CeMgSbN [P4/nmm]
functional: an ML model of a calculation of effective masses (r²SCAN on HSE06's structure, without spin-orbit coupling)
avg. mh*: 0.48 m_e

monoclinic ScVO₈Se₂ [P2₁/c], Hᵢ defect
functional: ML-r²SCAN with HSE06 band edges
remark: further charges may be stable
charge-state transition level (0/+) referenced to the VBM: 2.00 eV

cubic IrCuGa₉Zn₇Mg₄ [F4̄3m]
functional: ML-r2SCAN
E_form: -0.12 eV/atom

rhombohedral NbO₅As [R3̄m]
functional: ML-DD-RSH-CAM with spin-orbit coupling
estimated electronic band gap: 6.03 eV

cubic Ag₄Rb₇KI₄ [Fm3̄m], (110) surface
functional: ML-r2SCAN
E_surf: 0.16 J m-2

MgS₀.₆₈₇₅Se₀.₁₈₇₅Te₀.₁₂₅/GaAs heterostructure (substrate: GaAs(001))
functional: ML-HSE06+SOC
remark: this method failed a lab check
valence-band edge of the first layer above that of the second layer: -1.47 eV

Si(100)–Sc₅Si₃ interface, with Zn segregation
functional: ML-r2SCAN
interface energy: 0.72 J m-2

GdGaO₃(001) with a Mo(110) overlayer
functional: ML-r²SCAN+rVV10 with HSE06 band edges
remark: this method failed a lab check; 4f levels left out
n-type Schottky barrier height: 1.99 eV

Ir(100) contact to 1L WSSe (Se side down)
functional: ML-r²SCAN+rVV10 with HSE06 band edges
remark: this method failed a lab check
n-type Schottky barrier height: 1.12 eV

film of RbO(011) on CaBr₂(010)
functional: ML-r²SCAN+rVV10
remark: this method failed a lab check
work of separation (WoS): 0.12 J m-2

Sm2O3 [Pccn], (110) surface, from the bulk band edges
functional: ML-r2SCAN
remark: 4f levels left out
E_vac − E_VBM: 5.04 eV

a-S-Sb-Si (18 at.% Sb and 10 at.% Si, balance S)
functional: ML-r²SCAN+D3
remark: a learned potential made the glass
per-atom formation energy: -0.24 eV/atom

Si(110)–Y₂C interface
functional: ML-r2SCAN
interface energy: -0.30 J m-2

Mg3TeO6 [R-3]
functional: ML-r²SCAN+rVV10
remark: without LO-TO splitting
highest optical phonon frequency at Γ: 774 1/cm

orthorhombic Al₁₀Ir₂La [Cmcm]
functional: ML-PBEsol
B0: 123 GPa

tetragonal HfMgN₂ [I4₁/amd], C_N defect
functional: ML-HSE06
remark: further charges may be stable
charge-state transition level (−/0) referenced to the VBM: 0.53 eV

orthorhombic AgPtZrHf [Amm2]
functional: ML-r2SCAN
E_form: -0.62 eV/atom

a-Se-Ge-As-Sb (16 at.% Ge, 8 at.% As and 7 at.% Sb, balance Se)
functional: ML-r²SCAN with HSE06's shift
remark: a learned potential made the glass; this method failed a lab check
estimated Eg (Tauc): 1.68 eV

cubic BiNa₃Te₃ [P2₁3]
functional: ML-r2SCAN
E_form: -0.82 eV/atom

orthorhombic LiBr·H₂O [Cmcm], (112) surface
functional: ML-r2SCAN
E_surf: 0.19 J m-2

TiCu2Al on ZnO(0001)
functional: ML-r²SCAN with HSE06 band edges
remark: this method failed a lab check
n-type Schottky barrier height: -0.80 eV

RaMgLa2O2F6 [Pmma]
functional: ML-HSE06
estimated electronic band gap: 6.09 eV

AlGaAs₂(001)–Nb₅Si₃ interface
functional: ML-r²SCAN with HSE06 band edges
remark: this method failed a lab check
n-type Schottky barrier height: 0.87 eV

orthorhombic Al₃Ba₃As₅ [Pna2₁]
functional: ML-r²SCAN+rVV10
me*: 1.10 m_e